Estimates for ideal, clean interfaces

RbBr(100) (Fm-3m) with an YAg(100) (Pm-3m) overlayer by ML-estimated r²SCAN+rVV10 (remark: this method failed a lab check: work of separation) -> work of separation 0.34 J/m²
YGe3(010) (Cmcm) with a TmIn3(100) (Pm-3m) overlayer by ML-estimated r²SCAN+rVV10 -> work of separation 2.15 J/m²
P(010) (Cmce) with a CaSO4(001) (Cmcm) overlayer by ML-estimated r²SCAN+rVV10 -> work of separation 0.23 J/m²
I-42d MgGeAs2(100) on F-43m SiGe(110) by ML-estimated r²SCAN+rVV10 -> work of separation 1.5 J/m²